Estimates for ideal, clean interfaces

crystal	functional	remark	result
cubic FeRh(100) on a tetragonal Y2BiO2(103) substrate	ML-predicted r²SCAN+rVV10	-	work per unit area to separate the interface into two free surfaces 2.25 J/m2
cubic LaPd3(100) on a trigonal Ta2C(01-11) substrate	ML-predicted r²SCAN+rVV10	-	work per unit area to separate the interface into two free surfaces 3.87 J/m2
hexagonal Re(0001) on a hexagonal Hf2S(0001) substrate	ML-predicted r²SCAN+rVV10	-	work per unit area to separate the interface into two free surfaces 4.91 J/m2
D0a TaNi3(100) on a monoclinic Nb2Se(100) substrate	ML-predicted r²SCAN+rVV10	-	work per unit area to separate the interface into two free surfaces 2.94 J/m2
cubic RuAl(100) on a tetragonal Hf2Si(001) substrate	ML-predicted r²SCAN+rVV10	-	work per unit area to separate the interface into two free surfaces 6.39 J/m2
cubic Ca(110) on a cubic AuZn(111) substrate	ML-predicted r²SCAN+rVV10	-	work per unit area to separate the interface into two free surfaces 2.64 J/m2
Al(001) on NbN(001) (rock salt structure)	ML-predicted r²SCAN+rVV10	this method has passed no lab check, and failed one on pairs that react	reversible work per unit area to separate the interface into two free surfaces 1.69 J/m2
rhombohedral BaGeF6(11-20) on a tetragonal CuAlS2(101) substrate	ML-predicted r²SCAN+rVV10	-	work per unit area to separate the interface into two free surfaces 0.41 J/m2
hexagonal Co(0001) on a tetragonal Sr4P2O(101) substrate	ML-predicted r²SCAN+rVV10	this method failed a lab check: work of separation	work per unit area to separate the interface into two free surfaces 1.71 J/m2
oP10-CrB4(001) on a body-centered tetragonal In(110) substrate	ML-predicted r²SCAN+rVV10	-	work per unit area to separate the interface into two free surfaces 2 J/m2
V(110) bonded to CaTiO3(100)	ML-predicted r²SCAN+rVV10	this method failed a lab check: a work of adhesion's change between two substrates	reversible work per unit area to separate the interface into two free surfaces 2.47 J/m2
cubic TiN(100) on a tetragonal Ti2N(110) substrate	ML-predicted r²SCAN+rVV10	-	work per unit area to separate the interface into two free surfaces 3.46 J/m2
Ba(110) on LaAlO3(10−14) (rhombohedral perovskite structure)	ML-predicted r²SCAN+rVV10	this method failed a lab check: a work of adhesion's change between two substrates	reversible work per unit area to separate the interface into two free surfaces 0.98 J/m2
rhombohedral RbIO3(11-20) on a cubic SrS(100) substrate	ML-predicted r²SCAN+rVV10	-	work per unit area to separate the interface into two free surfaces 0.51 J/m2
W(110) bonded to Ta-terminated Ta2N(10−11)	ML-predicted r²SCAN+rVV10	this method has passed no lab check, and failed one on pairs that react	reversible work per unit area to separate the interface into two free surfaces 5.07 J/m2
trigonal ZrTe2(0001) on a cubic CoSi(111) substrate	ML-predicted r²SCAN+rVV10	-	work per unit area to separate the interface into two free surfaces 1.28 J/m2
rhombohedral BaTiO3(11-20) on a monoclinic SrGa4O7(110) substrate	ML-predicted r²SCAN+rVV10	-	work per unit area to separate the interface into two free surfaces 1.46 J/m2
tetragonal Ta4N5(100) on a cubic Tl2PtCl6(100) substrate	ML-predicted r²SCAN+rVV10	this method failed a lab check: work of separation	work per unit area to separate the interface into two free surfaces 1.61 J/m2
tetragonal MoO2(100) on an orthorhombic Cu2SnTe3(101) substrate	ML-predicted r²SCAN+rVV10	-	work per unit area to separate the interface into two free surfaces 0.55 J/m2
hexagonal Co(10-10) on a rhombohedral NaNO3(11-20) substrate	ML-predicted r²SCAN+rVV10	this method failed a lab check: work of separation	work per unit area to separate the interface into two free surfaces 0.72 J/m2
hexagonal Hf(0001) on a cubic LaMg(110) substrate	ML-predicted r²SCAN+rVV10	-	work per unit area to separate the interface into two free surfaces 2.48 J/m2
orthorhombic V6Si5(010) on a hexagonal Mg(10-11) substrate	ML-predicted r²SCAN+rVV10	-	work per unit area to separate the interface into two free surfaces 2.31 J/m2
rhombohedral TlBiTe2(0001) on a rhombohedral RbTbS2(0001) substrate	ML-predicted r²SCAN+rVV10	-	work per unit area to separate the interface into two free surfaces 0.35 J/m2
Ce(001) bonded to Ta-terminated Ta2B(001)	ML-predicted r²SCAN+rVV10	this method has passed no lab check, and failed one on pairs that react	reversible work per unit area to separate the interface into two free surfaces 3.02 J/m2